Estimates, from a fitted model

# ML-estimated Debye temperature [K]; ML-estimated modulus of compression [gigapascals]; ML-estimated heat of formation [eV/atom]; ML-estimated atomic volume Ω [Å³]; ML-estimated shear modulus [gigapascals]
EuCu2As1.44Sb0.56: 217 62 -0.63 19.71 27
CuSeS: 299 84 -0.17 17.86 29
Al4Ge6Pd7: 269 132 -0.57 15.74 39
LaIr2Se2: 219 117 -0.87 19.89 45
Nb5Al2P: 409 185 -0.56 16.31 100
Fe5SiB: 503 186 -0.25 10.61 90
LiBPd3: 273 139 -0.39 12.74 45
Ce2Al: 181 37.8 -0.31 28.5 20